Calculated results with some random noise added

* BeO (P63mc), Li migration by the interstitial mechanism, wurtzite, charge +1: approximate HSE06 hybrid DFT migration barrier (within the (0 0 1) plane) 1.06 eV
* 2H-MoS2 (P63/mmc), N on S's site next to a vacancy of S: approximate HSE06 hybrid DFT transition level above valence band (0/-1) 0.46 eV
* SnO2 (P42/mnm), Ni migration by the interstitial mechanism, rutile, charge +2, unpaired electrons: 2: approximate r2SCAN meta-GGA (remark: By the program's test, r2SCAN's top is a crossing of two electronic states, and not a smooth saddle) migration barrier (along [0 0 1]) 0.89 eV
* alpha-quartz GeO₂ (#152), N–Y defect pair (N_O–Y_Ge): approximate HSE06 hybrid DFT (remark: N_O–Y_Ge can rearrange into a lower defect) transition level below conduction band (-1/-2) 1.74 eV
* α-quartz SiO₂, Hf–H defect pair (Hf_Si–Hᵢ): approximate HSE06 hybrid DFT binding energy (positive if they attract) (Hf_Si(0) + H_i(+1) → Hf_Si–H_i(+1)) 0.47 eV
* zincblende BAs, Zn interstitial migration, q=+2: approximate r2SCAN meta-GGA migration barrier (in all three dimensions) 1.08 eV
* m-HfO₂, Al–Ba defect pair (Al_Hf–Ba_Hf): approximate HSE06 hybrid DFT binding energy (positive if they attract) (Al_Hf(-1) + Ba_Hf(-2) → Al_Hf–Ba_Hf(-3)) 1.27 eV
* CaF₂ (#225), vacancy–vacancy defect pair (V_Ca–V_Ca): approximate HSE06 hybrid DFT (remark: v_Ca–v_Ca(-3) may not be converged; v_Ca–v_Ca(-4) may not be converged) transition level above valence band (-3/-4) 3.19 eV
* beta-Ga2O3 (C2/m), vacancy of Ga next to interstitial H: approximate HSE06 hybrid DFT (remark: v_Ga–H_i can rearrange into a lower defect; the host may rearrange around v_Ga(-2); v_Ga can rearrange into a lower defect) binding energy (positive if they attract) (v_Ga(-2) + H_i(+1) → v_Ga–H_i(-1)) 2.11 eV
* B4 ZnO, Cu–Zn defect pair (Cu_Zn–Znᵢ): approximate HSE06 hybrid DFT binding energy (positive if they attract) (between neutral defects) 2.89 eV
* c-BN, Si–Si defect pair (Si_B–Si_B): approximate HSE06 hybrid DFT transition level above valence band (+1/0) 4.73 eV
* cubic In₂O₃, Al–Mg defect pair (Al_In–Mg_In): approximate HSE06 hybrid DFT (remark: the host may rearrange around Al_In–Mg_In(+2); the host may rearrange around Mg_In(+1)) binding energy (positive if they attract) (Al_In(+1) + Mg_In(+1) → Al_In–Mg_In(+2)) 0.72 eV
* zincblende SiGe, C–vacancy defect pair (C_Si–V_Si), chemically ordered alloy: approximate HSE06 hybrid DFT (remark: C_Si–v_Si(-2) can rearrange into a lower defect; C_Si–v_Si can rearrange into a lower defect) transition level above valence band (-1/-2) 1.14 eV
* HfZrO₄ (#7), Mg–W defect pair (Mg_Hf–W_Hf), chemically ordered alloy: approximate HSE06 hybrid DFT (remark: the host may rearrange around Mg_Hf–W_Hf(+2)) transition level above valence band (+2/+1) 0.9 eV
* diamond-cubic Ge, Pd interstitial migration, q=0: approximate r2SCAN meta-GGA migration barrier (in all three dimensions) 0.17 eV
* antiferrodistortive SrTiO₃, Fe–vacancy defect pair (Fe_Ti–V_O): approximate HSE06 hybrid DFT (remark: sensitive to the host's soft mode; the perfect host can distort, which the reference lacks) transition level below conduction band (+4/+3) 2.78 eV
* corundum (Al₂O₃), C–C defect pair (C_Al–C_Al): approximate HSE06 hybrid DFT (remark: C_Al–C_Al(-4) may not be converged; C_Al–C_Al(-6) may not be converged) transition level below conduction band (-4/-6) 0.84 eV
* β-Si₃N₄, C–Mg defect pair (C_N–Mg_Si): approximate HSE06 hybrid DFT (remark: C_N–Mg_Si can rearrange into a lower defect) transition level above valence band (+2/+1) 0.51 eV
* rhombohedral LaAlO₃, N–N defect pair (N_O–N_O): approximate HSE06 hybrid DFT binding energy (positive if they attract) (Fermi level at mid-gap) -0.38 eV
* zinc-blende ZnSe (F-43m), Al on Zn's site next to In on Zn's site: approximate HSE06 hybrid DFT binding energy (positive if they attract) (Fermi level at mid-gap) -0.43 eV
* cubic GaAs, N–O defect pair (N_As–O_As): approximate HSE06 hybrid DFT binding energy (positive if they attract) (Fermi level at mid-gap) 0.38 eV
* HfSiO4 (I41/amd), C migration by the vacancy mechanism, zircon-type, on O's site, paired with a vacancy of O, charge 0: approximate r2SCAN meta-GGA (remark: In r2SCAN a form with the empty site further from the guest, or the host further rearranged, lies up to 0.8 eV below the lowest compact form) migration barrier (along [1 0 0]) 1.83 eV
* 3C-SiC, Ta interstitial migration, q=+4, unpaired electrons: 1: approximate r2SCAN meta-GGA migration barrier (in all three dimensions) 2.74 eV
* zircon-type ZrSiO₄, Al interstitial migration, q=+3: approximate HSE06 hybrid DFT migration barrier (along [0 0 1]) 0.76 eV
* fluorite-type CoSi₂, vacancy-mediated As diffusion on the Si sublattice: approximate r2SCAN meta-GGA migration barrier (in all three dimensions) 2.29 eV
* InGaZnO₄ (#10), Al–Ga defect pair (Al_Zn–Ga_Zn), chemically ordered alloy: approximate HSE06 hybrid DFT binding energy (positive if they attract) (Al_Zn(+1) + Ga_Zn(+1) → Al_Zn–Ga_Zn(+2)) -0.35 eV
* monoclinic ZrO₂, Cl–Sr defect pair (Cl_O–Sr_Zr): approximate HSE06 hybrid DFT transition level above valence band (-1/-2) 5.24 eV
* diamond cubic Si, C–N defect pair (C_Si–N_Si): approximate HSE06 hybrid DFT binding energy (positive if they attract) (between neutral defects) 0.73 eV
* wurtzite AlN (P63mc), Zn on Al's site next to Zr on Al's site: approximate HSE06 hybrid DFT binding energy (positive if they attract) (between neutral defects) 4 eV
* cubic Y2O3 (Ia-3), vacancy of O next to a vacancy of Y: approximate HSE06 hybrid DFT (remark: the host may rearrange around v_O–v_Y(+3); the host may rearrange around v_Y(+1)) binding energy (positive if they attract) (v_O(+2) + v_Y(+1) → v_O–v_Y(+3)) 1.4 eV
* hexagonal La2O3 (P-3m1), Si on La's site next to interstitial O: approximate HSE06 hybrid DFT binding energy (positive if they attract) (between neutral defects) 2.49 eV
* zincblende GaP (#216), O–Si defect pair (O_P–Si_Ga): approximate HSE06 hybrid DFT binding energy (positive if they attract) (O_P(+1) + Si_Ga(+1) → O_P–Si_Ga(+2)) 0.1 eV